Machine-learning estimates, not calculations

the cubic ZrRh₃ (100)/hexagonal HfB₂ (0001) interface was studied in ML-estimated r2SCAN+rVV10, where its interfacial work of separation equals 6.4 J m⁻².
Within ML-estimated r2SCAN+rVV10, the cubic Si (111)/rhombohedral RbHoO₂ (10-11) interface is found to have an interfacial work of separation of 1.3 J m⁻².
the WC-type ZrTe (11-20)/cubic V₃Ge (111) interface was studied in ML-estimated r2SCAN+rVV10, where its interfacial work of separation equals 2.7 J m⁻².
Within ML-estimated r2SCAN+rVV10, the pyrite-type PdAs₂ (111)/hexagonal MoC (10-10) interface is found to have an interfacial work of separation of 2.6 J m⁻².
Within ML-estimated r2SCAN+rVV10, La (111) on a N-terminated Ta₂N (0001) substrate (remark: this method has passed no lab check, and failed one on pairs that react) is found to have an interfacial work of separation of 3.1 J m⁻².
Within ML-estimated r2SCAN+rVV10, Fm-3m Cu(110) on P4/nmm LaCuOSe(100) (remark: this method failed a lab check: work of separation) is found to have an interfacial work of separation of 1.3 J m⁻².
Co (0001) on a TiSi (001) substrate was studied in ML-estimated r2SCAN+rVV10 (remark: this method has passed no lab check, and failed one on pairs that react), where its interfacial work of separation equals 3.5 J m⁻².
Within ML-estimated r2SCAN+rVV10, the cubic NdB₆ (111)/cubic ScPd₃ (111) interface is found to have an interfacial work of separation of 3.3 J m⁻².
Within ML-estimated r2SCAN+rVV10, R-3 CaPdF6(01-12) on P31c Si3N4(10-10) is found to have an interfacial work of separation of 2.1 J m⁻².
Within ML-estimated r2SCAN+rVV10, P63/mcm Nb5N6(10-12) on I41md TaAs(001) is found to have an interfacial work of separation of 3.9 J m⁻².
the hexagonal AlB₂ (0001)/paraelectric BaAl₂O₄ (0001) interface was studied in ML-estimated r2SCAN+rVV10 (remark: this method failed a lab check: work of separation), where its interfacial work of separation equals 1.3 J m⁻².
the B2 TbMg (110)/hexagonal BaAg₅ (11-21) interface was studied in ML-estimated r2SCAN+rVV10, where its interfacial work of separation equals 1.8 J m⁻².
Within ML-estimated r2SCAN+rVV10, the rhombohedral Ni₃S₂ (10-11)/rhombohedral CsGeI₃ (11-20) interface (remark: this method failed a lab check: work of separation) is found to have an interfacial work of separation of 0.4 J m⁻².
the rhombohedral Bi₃Se₄ (0001)/trigonal Ti₂O (0001) interface was studied in ML-estimated r2SCAN+rVV10, where its interfacial work of separation equals 3.3 J m⁻².
Within ML-estimated r2SCAN+rVV10, the TaN (10-10) (P-6m2)/tetragonal WB (001) interface is found to have an interfacial work of separation of 1.6 J m⁻².
Within ML-estimated r2SCAN+rVV10, I41md NbP(101) on R-3m RbLuO2(10-14) (remark: this method failed a lab check: work of separation) is found to have an interfacial work of separation of 0.7 J m⁻².